ML-r²SCAN+D3 predicts that amorphous Se56Sb33S11 (remark: a learned potential made the glass) has an energy of formation of -0.15 eV per atom. ML-r2SCAN gives amorphous La2O3-SiO2 (molar ratio 36.1:63.9) (remark: a learned potential made the glass) an energy of formation of -3.39 eV per atom. ML-r²SCAN+D3 predicts that amorphous Ge15Ga13Si5Se39S28 (remark: a learned potential made the glass) has an energy of formation of -0.37 eV per atom. ML-r2SCAN gives amorphous Mg50As50 oxynitride with 12% N (remark: a learned potential made the glass) an energy of formation of -2.22 eV per atom. ML-r2SCAN predicts that amorphous Si0.61La0.22Ta0.17O1.49N0.33 (remark: a learned potential made the glass) has an energy of formation of -2.73 eV per atom. ML-r²SCAN+D3 predicts that amorphous Se29S27As21Ge17Si6 (remark: a learned potential made the glass) has an energy of formation of -0.19 eV per atom. ML-r2SCAN gives amorphous SrO-Ta2O5-Al2O3-SiO2 (molar ratio 42.5:19.2:17.8:20.5) (remark: a learned potential made the glass) an energy of formation of -3.15 eV per atom. ML-r2SCAN gives amorphous Si50Mo39Ta11 oxynitride with 14% N (remark: a learned potential made the glass) an energy of formation of -2.46 eV per atom. ML-r2SCAN predicts that amorphous As64Ta36 oxide (remark: a learned potential made the glass) has an energy of formation of -2.27 eV per atom. ML-r²SCAN+D3 gives amorphous Te50Sb36Ge14 (remark: a learned potential made the glass) an energy of formation of 0.03 eV per atom. ML-r²SCAN+D3 predicts that amorphous Te35Se34Ge18Sb13 (remark: a learned potential made the glass) has an energy of formation of -0.07 eV per atom. ML-r2SCAN predicts that amorphous Si0.47La0.34Mg0.19O1.41N0.16 (remark: a learned potential made the glass) has an energy of formation of -3.04 eV per atom. ML-r2SCAN predicts that amorphous TiO2-Ta2O5-SiO2-Y2O3 (molar ratio 49.1:18.2:25.2:7.5) (remark: a learned potential made the glass) has an energy of formation of -3.00 eV per atom. ML-r²SCAN+D3 gives amorphous Sb23Ga7Si50Se20 (remark: a learned potential made the glass) an energy of formation of -0.12 eV per atom. ML-r2SCAN gives amorphous ScO0.86N0.42 (remark: a learned potential made the glass) an energy of formation of -2.71 eV per atom. ML-r2SCAN gives amorphous Si0.7Y0.25Al0.05O1.15N0.47 (remark: a learned potential made the glass) an energy of formation of -2.54 eV per atom. ML-r²SCAN+D3 gives amorphous Ge44Ga4Te52 (remark: a learned potential made the glass) an energy of formation of 0.03 eV per atom. ML-r2SCAN gives amorphous SiO2-SrO (molar ratio 89:11) (remark: a learned potential made the glass) an energy of formation of -2.96 eV per atom. ML-r²SCAN+D3 predicts that amorphous Si19Sb6Te57Se18 (remark: a learned potential made the glass) has an energy of formation of -0.05 eV per atom. ML-r2SCAN gives amorphous Si76Co24 oxide (remark: a learned potential made the glass) an energy of formation of -2.74 eV per atom. ML-r2SCAN gives amorphous Si55Y41Ti4 oxynitride with 28% N (remark: a learned potential made the glass) an energy of formation of -2.74 eV per atom. ML-r2SCAN predicts that amorphous Ta0.55Si0.26Sc0.11Ti0.08O1.33N0.6 (remark: a learned potential made the glass) has an energy of formation of -2.34 eV per atom. ML-r²SCAN+D3 gives amorphous Se85As15 (remark: a learned potential made the glass) an energy of formation of 0.06 eV per atom. ML-r²SCAN+D3 predicts that amorphous Ge41Ga28S26Si5 (remark: a learned potential made the glass) has an energy of formation of -0.29 eV per atom.